Estimates for ideal, clean interfaces

ZrB12(100)/Tb(10-10) interface
functional: ML-r²SCAN+rVV10
work of separation: 4.2 J/m²

Ti-ended CaTiO3(010) covered by Ir(111)
functional: ML-r²SCAN+rVV10
remark: this method failed a lab check: a work of adhesion's change between two substrates
work of separation: 1.5 J/m²

Pt(100)/FeRh(100) interface
functional: ML-r²SCAN+rVV10
work of separation: 5.4 J/m²

Ge(110)/CoCr2O4(110) interface
functional: ML-r²SCAN+rVV10
work of separation: 1.6 J/m²